Surrogate-model predictions

| compound | functional | work of separation (WoS) [J m-2] |
|---|---|---|
| film of L12 NbRh3(100) on orthorhombic Ru5Si3(010) | surrogate r²SCAN+rVV10 | 4.86 |